Output of a DFT surrogate (not simulated directly).

When La₆IrBr₁₀ (P-1) is calculated with ML-r2SCAN+rVV10, the effective mass of a hole (m*_h) is 2.68 m₀.
When LiUBrF₄ (C2/m) is calculated with ML-r2SCAN+U, the effective mass of a hole (m*_h) is 14.3 m₀.
We ran ML-DFT (r2SCAN) on BeCdGe₂Sb₄ (I-4) and found that its effective mass of a hole (m*_h) is 0.228 m₀.
We ran ML-r2SCAN+rVV10 on C₆H₁₀Cl₂HgN₂S₄ (P-1) and found that its effective mass of a hole (m*_h) is 6.4 m₀.
When Ba7Sr2Al6O18 (Cc) is calculated with ML-DFT (r2SCAN), the effective mass of a hole (m*_h) is 18.4 m₀.
We ran ML-r2SCAN+rVV10 on Na₂Mg₂Al₄GeS₁₁ (P2₁/m) and found that its effective mass of a hole (m*_h) is 1.90 m₀.
We ran ML-DFT (r2SCAN) on Mg₂Zr₅N₈ (F222) and found that its effective mass of a hole (m*_h) is 1.02 m₀.
When Ca3Zn3AgGe4BS12 (P-1) is calculated with ML-DFT (r2SCAN), the effective mass of a hole (m*_h) is 1.94 m₀.
When RaNiO2 (P3121) is calculated with an ML model of a calculation of effective masses (r2SCAN on HSE06's structure, without spin-orbit coupling), the mean hole effective mass m_h* is 6.6 m₀.
When Mn₆H₄CoBr₄O₂ (P2₁2₁2₁) is calculated with ML-r2SCAN+rVV10, the effective mass of a hole (m*_h) is 7.9 m₀.
When Ba₂ZnAmO₆ (P-4n2) is calculated with ML-DFT (r2SCAN), the effective mass of a hole (m*_h) is 3.7 m₀.
When rhombohedral NaNbO₃ (R3c) is calculated with ML-DFT (r2SCAN), the effective mass of a hole (m*_h) is 3.24 m₀.